Surrogate-model predictions

With ML-estimated r2SCAN+rVV10, we obtain for hexagonal BaAgP(10$\bar{1}$0) covered by trigonal La$_{2}$O$_{2}$S(01$\bar{1}$1) a work of separation W$_{sep}$ of 0.55 J m-2. With ML-estimated r2SCAN+rVV10, we obtain for Pnma SrNbO3(100) on P-4m2 Si3Ge(110) [diamond structure (100)] (remark: this method failed a lab check: work of separation) a work of separation W$_{sep}$ of 1.91 J m-2. Calculations on hexagonal TaSi$_{2}$(10$\bar{1}$0) covered by cubic HfN(100) with ML-estimated r2SCAN+rVV10 yield a work of separation W$_{sep}$ of 2.8 J m-2. With ML-estimated r2SCAN+rVV10, we obtain for the TiAl-terminated Ti$_{3}$AlC(001)/Pt(111) interface (remark: this method has passed no lab check, and failed one on pairs that react) a work of separation W$_{sep}$ of 5.14 J m-2. Calculations on cubic RuSi(100) covered by cubic K$_{2}$PdCl$_{6}$(100) with ML-estimated r2SCAN+rVV10 yield a work of separation W$_{sep}$ of 1 J m-2. Calculations on tetragonal SrTiN$_{2}$(001) covered by α-SrUO$_{4}$(01$\bar{1}$2) with ML-estimated r2SCAN+rVV10 yield a work of separation W$_{sep}$ of 0.95 J m-2. With ML-estimated r2SCAN+rVV10, we obtain for Fd-3m LaPt2(111) on Cmcm CaTi2O4(001) a work of separation W$_{sep}$ of 2.41 J m-2. With ML-estimated r2SCAN+rVV10, we obtain for R-3m RbLuSe2(10-11) on P-3m1 Pr2O2Se(01-11) a work of separation W$_{sep}$ of 0.68 J m-2. Calculations on monoclinic BiSe$_{2}$(100) covered by orthorhombic Ca$_{2}$SiO$_{4}$(100) with ML-estimated r2SCAN+rVV10 yield a work of separation W$_{sep}$ of 0.73 J m-2. Calculations on chalcopyrite AgInTe$_{2}$(001) covered by tetragonal FePt(101) with ML-estimated r2SCAN+rVV10 (remark: this method failed a lab check: work of separation) yield a work of separation W$_{sep}$ of 1.69 J m-2. Calculations on hexagonal Co(0001) covered by pyrite-type PdAs$_{2}$(111) with ML-estimated r2SCAN+rVV10 yield a work of separation W$_{sep}$ of 2.9 J m-2. With ML-estimated r2SCAN+rVV10, we obtain for hexagonal Al$_{5}$C$_{3}$N(0001) covered by bcc Li(111) (remark: this method failed a lab check: work of separation) a work of separation W$_{sep}$ of 0.85 J m-2. With ML-estimated r2SCAN+rVV10, we obtain for Fm-3m Pd(100) on Pm-3m TiRe(100) a work of separation W$_{sep}$ of 5.03 J m-2. With ML-estimated r2SCAN+rVV10, we obtain for R-3m Sb2Te3(0001) on I-42d CuInTe2(110) a work of separation W$_{sep}$ of 0.19 J m-2. With ML-estimated r2SCAN+rVV10, we obtain for orthorhombic SiSe$_{2}$(100) covered by WC-type MoP(0001) (remark: this method failed a lab check: work of separation) a work of separation W$_{sep}$ of 2.63 J m-2. Calculations on rhombohedral Bi(01$\bar{1}$2) covered by cubic Ir(100) with ML-estimated r2SCAN+rVV10 yield a work of separation W$_{sep}$ of 3 J m-2. Calculations on cubic DyH$_{2}$(111) covered by orthorhombic Cu$_{2}$GeTe$_{3}$(101) with ML-estimated r2SCAN+rVV10 yield a work of separation W$_{sep}$ of 1.33 J m-2. Calculations on trigonal Sc$_{2}$C(10$\bar{1}$0) covered by bcc Li(100) with ML-estimated r2SCAN+rVV10 yield a work of separation W$_{sep}$ of 1.53 J m-2. Calculations on orthorhombic MgGeN$_{2}$(100) covered by cubic Mo$_{3}$Si(100) with ML-estimated r2SCAN+rVV10 (remark: this method failed a lab check: work of separation) yield a work of separation W$_{sep}$ of 2.38 J m-2. With ML-estimated r2SCAN+rVV10, we obtain for monoclinic ZnWO$_{4}$(110) covered by cubic Ir(111) (remark: this method failed a lab check: work of separation) a work of separation W$_{sep}$ of 1.46 J m-2. With ML-estimated r2SCAN+rVV10, we obtain for orthorhombic PbCl$_{2}$(100) covered by tetragonal BaTiO$_{3}$(100) a work of separation W$_{sep}$ of 0.43 J m-2. Calculations on Im-3m Na(110) on Pca21 HfO2(100) with ML-estimated r2SCAN+rVV10 (remark: this method failed a lab check: work of separation) yield a work of separation W$_{sep}$ of 0.86 J m-2. Calculations on the corundum-type In$_{2}$O$_{3}$(11$\bar{2}$0)/Pb(001) interface with ML-estimated r2SCAN+rVV10 (remark: this method failed a lab check: a work of adhesion's change between two substrates) yield a work of separation W$_{sep}$ of 0.76 J m-2. With ML-estimated r2SCAN+rVV10, we obtain for fcc Rh(110) covered by orthorhombic Hf$_{3}$AlN(001) a work of separation W$_{sep}$ of 5.16 J m-2.